Estimated by a model fitted to DFT

According to estimated HSE06, Ag substituting for Hf directly beside a single Y atom replacing Hf in monoclinic HfO2 has a binding energy, neutral complex from neutral partners of 0.86 eV.
At the ML-r2SCAN level, ruthenium migration by the vacancy mechanism in SiC (P63mc) (4H, on C's site, paired with a vacancy of C, charge -2) shows a migration barrier of 4.14 eV.